A fitted model's guesses for possibly hypothetical materials (not calculations).

When RbLi2BO3 [Pnma] is calculated with ML-r2SCAN+rVV10, the average acoustic velocity is 3.01 km/s.
We ran ML-DFT-r2SCAN on Pr10Hg3Pd10Au2 [P2/m] and found that its average acoustic velocity is 1.79 km/s.